hexagonal BaLaGa4Co4 (#183) / ML-r²SCAN / predicted bandgap 0.00 eV
cubic SrRuH3 (#221) / ML-r²SCAN / predicted bandgap 0.00 eV
orthorhombic Ca2Pt3Al9 (#63) / ML-r²SCAN / predicted bandgap 0.00 eV
BaGdNiIr (R3m) / ML-r2SCAN+rVV10 / predicted bandgap 0.00 eV